Neural-network predictions for known or invented materials:

ML-r2SCAN gives Y3GeS6 (Cmc21) an elastic tensor component C13 of 46 GPa.

ML-r2SCAN+rVV10 predicts that Ba8H9IO2 (P-1) has an elastic tensor component C13 of 18 GPa.

ML-r2SCAN predicts that CGeRh2Y (R3m) has an elastic tensor component C13 of 123 GPa.

ML-r2SCAN gives Ba8PtPd4 (R-3m) an elastic tensor component C13 of 13 GPa.

ML-r2SCAN gives intermetallic VMnOs2 (P4/mmm) an elastic tensor component C13 of 207 GPa.

ML-r2SCAN gives the praseodymium cobalt boride Pr2Co5B2 (Cmcm) an elastic tensor component C13 of 90 GPa.

ML-r2SCAN+rVV10 gives H18C5Se5O7F2 (C2/c) an elastic tensor component C13 of 10 GPa.

ML-r2SCAN+rVV10 gives C4H6AtLiO6 (P-1) an elastic tensor component C13 of 15 GPa.

ML-r2SCAN gives Al9Ca3Cd4La6Mg10 (C2/m) an elastic tensor component C13 of 24 GPa.

ML-r2SCAN gives the yttrium scandium tin telluride Y7ScSn2Te6 (P-6) an elastic tensor component C13 of 39 GPa.

ML-r2SCAN predicts that the magnesium zirconium titanium nitride Mg7Zr48TiN24 (P-62m) has an elastic tensor component C13 of 83 GPa.

ML-r2SCAN+rVV10 predicts that the nickel gallium antimonide Ni3GaSb2 (Immm) has an elastic tensor component C13 of 93 GPa.

ML-r2SCAN+rVV10 predicts that AlHgSb3Si (P3m1) has an elastic tensor component C13 of 31 GPa.

ML-r2SCAN gives Cu2MnSbTe2S2 (C2) an elastic tensor component C13 of 40 GPa.

ML-r2SCAN+rVV10 gives La8N11Nb2Sb4Zr8 (I4/mmm) an elastic tensor component C13 of 57 GPa.

ML-r2SCAN gives the praseodymium magnesium niobium nitride PrMg2NbN4 (Pmn21) an elastic tensor component C13 of 91 GPa.

ML-r2SCAN gives BeCSbSc2 (P4/mmm) an elastic tensor component C13 of 51 GPa.

ML-r2SCAN+U gives C4Fe3O16V (Pm) an elastic tensor component C13 of 29 GPa.

ML-r2SCAN predicts that the tantalum niobium boride TaNbB3 (Cmcm) has an elastic tensor component C13 of 175 GPa.

ML-r2SCAN gives GaPt7Te2As2 (I4/mmm) an elastic tensor component C13 of 100 GPa.

ML-r2SCAN predicts that the yttrium rhodium zirconium germanide Y2RhZr3Ge4 (P-4m2) has an elastic tensor component C13 of 69 GPa.

ML-r2SCAN gives Se4Sn2V3 (P-3m1) an elastic tensor component C13 of 26 GPa.

ML-r2SCAN+rVV10 gives intermetallic Sr2CaAl2Bi4 (Pm) an elastic tensor component C13 of 20 GPa.

ML-r2SCAN gives Cd4Pd3ScYZr3 (P63/mmc) an elastic tensor component C13 of 67 GPa.

ML-r2SCAN predicts that Al2GeHf8 (Immm) has an elastic tensor component C13 of 84 GPa.

ML-r2SCAN+rVV10 predicts that C9H11Co2N15 (P-1) has an elastic tensor component C13 of 18 GPa.

ML-r2SCAN predicts that PdNi4 (P42/m) has an elastic tensor component C13 of 159 GPa.

ML-r2SCAN predicts that intermetallic Mg4PtZn2 (P-3m1) has an elastic tensor component C13 of 29 GPa.

ML-r2SCAN predicts that intermetallic La2InSn3 (P4/mmm) has an elastic tensor component C13 of 38 GPa.

ML-r2SCAN predicts that Ca2AsCl3F3 (P-3) has an elastic tensor component C13 of 20 GPa.

ML-r2SCAN gives Mg2P2Pd7Sc4Zn (P4/mmm) an elastic tensor component C13 of 105 GPa.

ML-r2SCAN gives La3TaNbGa8Os8 (Pm) an elastic tensor component C13 of 116 GPa.